Surrogate-model predictions for real and hypothetical materials (not calculations).

ML-HSE06 + spin-orbit coupling predicts that In0.375Ga0.625As/In0.625Al0.25Ga0.125P on a (001) In0.6875Ga0.3125P substrate (remark: this method failed a lab check) has a hole barrier from the first layer into the second of 0.65 eV.
ML-HSE06 + spin-orbit coupling predicts that In0.625Ga0.375As/In0.6875Al0.3125As on a (001) InP substrate (remark: this method failed a lab check) has a hole barrier from the first layer into the second of 0.14 eV.
ML-HSE06 + spin-orbit coupling predicts that InP/In0.0625Al0.625Ga0.3125As on a (001) InP substrate (remark: this method failed a lab check) has a hole barrier from the first layer into the second of -0.27 eV.
ML-HSE06 + spin-orbit coupling predicts that AlAs0.8125Sb0.1875/In0.25Ga0.75As0.25Sb0.75 on a (001) InP substrate (remark: this method failed a lab check) has a hole barrier from the first layer into the second of -0.98 eV.
ML-HSE06 + spin-orbit coupling predicts that Si0.125Ge0.875/Si0.6875Ge0.3125 on a (001) Si0.5Ge0.5 substrate (remark: this method failed a lab check) has a hole barrier from the first layer into the second of 0.51 eV.
ML-HSE06 + spin-orbit coupling gives GaAs0.1875Sb0.8125/Al0.8125Ga0.1875Sb on a (001) InSb substrate (remark: this method failed a lab check) a hole barrier from the first layer into the second of 0.39 eV.
ML-HSE06 + spin-orbit coupling predicts that Si/AlAs0.5625P0.4375 on a (001) GaAs substrate (remark: this method failed a lab check) has a hole barrier from the first layer into the second of 0.56 eV.
ML-HSE06 + spin-orbit coupling gives Al0.125Ga0.875As/AlSb on GaAs(001) (remark: this method failed a lab check) a hole barrier from the first layer into the second of -0.79 eV.
ML-HSE06 + spin-orbit coupling predicts that Zn0.625Cd0.375Se0.5Te0.5/In0.5Ga0.5P0.3125Sb0.6875 on a (001) CdTe substrate (remark: this method failed a lab check) has a hole barrier from the first layer into the second of -0.67 eV.
ML-HSE06 + spin-orbit coupling predicts that Hg0.4375Zn0.5625Te/Cd0.75Mg0.25Te on CdTe(001) (remark: this method failed a lab check) has a hole barrier from the first layer into the second of 0.49 eV.
ML-HSE06 + spin-orbit coupling predicts that In0.6875Ga0.3125As/MgS0.125Se0.875 on a (001) InP substrate (remark: this method failed a lab check) has a hole barrier from the first layer into the second of 1.87 eV.
ML-HSE06 + spin-orbit coupling predicts that MgS0.375Se0.625/Hg0.375Cd0.625S0.25Te0.75 on a (001) CdTe substrate (remark: this method failed a lab check) has a hole barrier from the first layer into the second of -1.24 eV.
ML-HSE06 + spin-orbit coupling gives In0.5625Ga0.4375As0.875P0.125/Ge on a (001) GaAs substrate (remark: this method failed a lab check) a hole barrier from the first layer into the second of -0.40 eV.
ML-HSE06 + spin-orbit coupling gives GaAs0.5Sb0.5/InP on a (001) In0.375Al0.625As substrate (remark: this method failed a lab check) a hole barrier from the first layer into the second of 0.84 eV.
ML-HSE06 + spin-orbit coupling predicts that GaSb/In0.3125Al0.25Ga0.4375As0.4375Sb0.5625 on a (001) InAs substrate (remark: this method failed a lab check) has a hole barrier from the first layer into the second of 0.31 eV.
ML-HSE06 + spin-orbit coupling gives In0.125Ga0.875As/Si0.25Ge0.75 on a (001) InAs substrate (remark: this method failed a lab check) a hole barrier from the first layer into the second of -0.33 eV.
ML-HSE06 + spin-orbit coupling predicts that AlAs0.375Sb0.625/ZnS0.25Te0.75 on a (001) Al0.875Ga0.125Sb substrate (remark: this method failed a lab check) has a hole barrier from the first layer into the second of 0.26 eV.
ML-HSE06 + spin-orbit coupling predicts that InAs0.5P0.5/In0.25Al0.75As0.3125Sb0.6875 on a (001) InP substrate (remark: this method failed a lab check) has a hole barrier from the first layer into the second of -0.53 eV.
ML-HSE06 + spin-orbit coupling gives GaAs0.5625Sb0.4375/Zn0.9375Mg0.0625S0.1875Se0.8125 on a (001) GaAs substrate (remark: this method failed a lab check) a hole barrier from the first layer into the second of 1.65 eV.
ML-HSE06 + spin-orbit coupling predicts that In0.8125Ga0.1875As/In0.0625Al0.6875Ga0.25As0.1875Sb0.8125 on a (110) InAs substrate (remark: this method failed a lab check) has a hole barrier from the first layer into the second of -0.23 eV.
ML-HSE06 + spin-orbit coupling predicts that In0.125Ga0.875As0.125Sb0.875/Al0.5Ga0.5Sb on a (001) InP substrate (remark: this method failed a lab check) has a hole barrier from the first layer into the second of 0.18 eV.
ML-HSE06 + spin-orbit coupling gives In0.0625Al0.5Ga0.4375As/Al0.5Ga0.5As0.4375Sb0.5625 on a (001) InAs substrate (remark: this method failed a lab check) a hole barrier from the first layer into the second of -0.20 eV.
ML-HSE06 + spin-orbit coupling gives InAs/In0.9375Al0.0625As0.5Sb0.5 on a (001) GaSb substrate (remark: this method failed a lab check) a hole barrier from the first layer into the second of -0.44 eV.
ML-HSE06 + spin-orbit coupling predicts that In0.125Al0.875As/MgS0.25Se0.75 on a (001) In0.375Al0.625P substrate (remark: this method failed a lab check) has a hole barrier from the first layer into the second of 1.61 eV.
ML-HSE06 + spin-orbit coupling predicts that In0.1875Ga0.8125As0.75Sb0.25/GaP0.1875Sb0.8125 on InP(001) (remark: this method failed a lab check) has a hole barrier from the first layer into the second of -0.34 eV.
ML-HSE06 + spin-orbit coupling predicts that Hg0.5Cd0.5S/Cd0.125Mg0.875S0.9375Se0.0625 on Hg0.5Cd0.5S(001) (remark: this method failed a lab check) has a hole barrier from the first layer into the second of 0.81 eV.
ML-HSE06 + spin-orbit coupling predicts that InP/ZnSe0.4375Te0.5625 on a (001) AlAs0.4375Sb0.5625 substrate (remark: this method failed a lab check) has a hole barrier from the first layer into the second of -0.10 eV.
ML-HSE06 + spin-orbit coupling gives In0.125Ga0.875Sb/In0.0625Al0.9375Sb on a (110) InSb substrate (remark: this method failed a lab check) a hole barrier from the first layer into the second of 0.40 eV.
ML-HSE06 + spin-orbit coupling predicts that Hg0.5Zn0.0625Cd0.4375Se0.4375Te0.5625/Zn0.8125Cd0.1875Te on InSb(110) (remark: this method failed a lab check) has a hole barrier from the first layer into the second of -0.04 eV.
ML-HSE06 + spin-orbit coupling gives In0.1875Al0.8125P/Cd0.3125Mg0.6875S on AlAs(001) (remark: this method failed a lab check) a hole barrier from the first layer into the second of 1.41 eV.
ML-HSE06 + spin-orbit coupling predicts that AlAs0.9375P0.0625/Al0.3125Ga0.6875P0.625Sb0.375 on a (001) Al0.9375Ga0.0625As substrate (remark: this method failed a lab check) has a hole barrier from the first layer into the second of -0.77 eV.
ML-HSE06 + spin-orbit coupling predicts that In0.1875Al0.8125As0.875Sb0.125/GaP0.25Sb0.75 on a (110) ZnSe substrate (remark: this method failed a lab check) has a hole barrier from the first layer into the second of -0.96 eV.